These calculated values have been blurred a little, so none is exact

compound  case  method  remark  transition level ε(0/−) measured from the VBM [eV]
baddeleyite-type HfO₂  complex of Ca substituting for Hf and Y substituting for Hf  approximate HSE06  the host may rearrange around Ca_Hf–Y_Hf(0); the host may rearrange around Ca_Hf–Y_Hf(-1)  0.69